Surrogate-model predictions

[estimated r2SCAN] wurtzite BeO, diffusing Pd interstitials [+1]: migration enthalpy = 1.11 eV
[estimated HSE06] HfZrO4 (Pc), substitutional Be on the Zr sublattice next to a Sr_Zr substitution, an ordered alloy (remark: shallow levels aren't counted): -2/-4 level, VBM-referenced = 2.12 eV
[ML-predicted HSE06] zinc-blende ZnTe, C atom at an interstitial site beside Cl on the Te site (remark: shallow levels aren't counted): ε(+1/0) − E_V = 0.99 eV
[surrogate HSE06] diamond, first-neighbour pair formed by the C vacancy and one Co atom in place of a host C atom (remark: shallow levels aren't counted): depth of the -1/-2 level below the CBM = 1.48 eV
[ML-HSE06] hexagonal La2O3 (P-3m1), substitutional Zn on the La site next to the Cl_O substitutional defect: binding energy (attraction positive) for Cl_O(+1) + Zn_La(-1) → Cl_O–Zn_La(0) = 1.36 eV
[estimated r2SCAN] GaSb (F-43m), Pt_i in the +2 charge state, zinc-blende: migration barrier = 0.69 eV
[estimated HSE06] c-Si, Ag on Si's site next to interstitial O: binding energy (positive if they attract) (Ag_Si(0) + O_i(0) → Ag_Si–O_i(0)) = 0.5 eV
[ML-HSE06] anatase TiO2, aluminum atom occupying a titanium site next to a molybdenum atom occupying a titanium site: pair binding energy (Al_Ti(-1) + Mo_Ti(+1) → Al_Ti–Mo_Ti(0)) = 0.16 eV
[ML-estimated HSE06] beta-Si3N4 (P63/m), complex of an I atom occupying a N site and substitutional I on the N sublattice (remark: shallow levels aren't counted): ε(+4/+2) − E_V = 2.5 eV
[ML-estimated HSE06] rutile GeO2, complex of one Ta atom in place of a host Ge atom and Cd occupying one Ge site at nearest-neighbour separation (remark: shallow levels aren't counted): thermodynamic charge transition level (0/-1) from the valence band = 0.9 eV
[ML-predicted HSE06] rhombohedral LaAlO3, 1NN complex of the Zr-on-Al substitution with In occupying one La site: binding energy (positive if they attract) (In_La(+1) + Zr_Al(+1) → In_La–Zr_Al(+2)) = 0.07 eV
[ML-HSE06] SiGe, ordered as zinc blende (the real alloy is random), Fe atom at an interstitial site beside substitutional Au on the Si sublattice (remark: shallow levels aren't counted): 0/-1 level relative to the VBM = 0.54 eV